Task: estimate the ML-r²SCAN result for monoclinic Sr₃UO₆ [C2/m].
Answer: ε(0) 12.9

Task: estimate the ML-r2SCAN, with HSE06's ε∞ result for monoclinic Ti₃Ru₂S₁₁ [Cm].
Answer: ε(0) 21.5

Q: What does ML-r²SCAN give for tetragonal Zn₂HgSrS₄ [I4̄2m]?
A: The ε(0) is 14.1.

Q: What does ML-r2SCAN and HSE06 give for monoclinic Sc₂Ti₃N₆ [C2/m]?
A: The ε(0) is 153.

Task: estimate the ML-r2SCAN+U and HSE06 result for Ac2TiMn3CoO12 [P21/c].
Answer: ε(0) 23.8

Task: estimate the ML-r²SCAN result for monoclinic Na₅Hf₂F₁₃ [C2/m].
Answer: ε(0) 6.8

Task: estimate the ML-r²SCAN result for orthorhombic Ac₂CeO₅ [Pnma].
Answer: ε(0) 23.3

Q: What does ML-r2SCANh give for rhombohedral LiLaTi₃GeO₁₀ [R3m]?
A: The ε(0) is 41.2.

Q: What does ML-r2SCAN+rVV10 give for Zn4Si3GeP6N2 [I-42d]?
A: The ε(0) is 11.6.

Q: What does ML-r²SCAN give for tetragonal Sr₃Sc₂O₅Se [P4/mmm]?
A: The ε(0) is 24.4.

Q: What does ML-r²SCAN give for hexagonal LuBiO₃ [P6₃cm]?
A: The ε(0) is 20.1.

Q: What does ML-HSE give for Ba2MgWO6 [R3]?
A: The ε(0) is 20.8.

Q: What does ML-r²SCAN give for monoclinic KLiZn₃O₄ [Cm]?
A: The ε(0) is 10.2.

Task: estimate the ML-r2SCAN and r2SCAN+rVV10 result for monoclinic Hf₅Zn₅In₄Ga₆S₃₀ [C2].
Answer: ε(0) 12.9

Task: estimate the ML-r²SCAN result for monoclinic Ag₂C₆H₂O₄·2H₂O [C2/m].
Answer: ε(0) 6.38

Task: estimate the ML-r2SCAN and r2SCAN+rVV10 result for orthorhombic In₈GeTe₁₂Se₃ [Imm2].
Answer: ε(0) 13.7

Task: estimate the ML-r2SCAN and r2SCAN+rVV10 result for tetragonal Ca₃GeS₄ [P4/mmm].
Answer: ε(0) 89

Q: What does ML-r2SCANh give for rhombohedral Cs₂Si₆BP₈C [R3m]?
A: The ε(0) is 9.0.

Q: What does ML-r2SCANh give for cubic Mg₃₁MnO₃₂ [Pm3̄m]?
A: The ε(0) is 9.5.

Q: What does ML-r2SCANh give for monoclinic GeTiO₄ [P2₁/c]?
A: The ε(0) is 77.

Task: estimate the ML-r2SCAN and HSE06 result for hexagonal VTe [P6₃/mmc].
Answer: ε(0) 11.7

Task: estimate the ML-r²SCAN result for orthorhombic CaY₂OTe₃ [Imm2].
Answer: ε(0) 16.6

Task: estimate the ML-r²SCAN result for trigonal Rb₃Gd(BO₃)₂ [P3̄m1].
Answer: ε(0) 8.5

Q: What does ML-r2SCAN+U and HSE06 give for monoclinic TlCoF₅ [C2/c]?
A: The ε(0) is 7.8.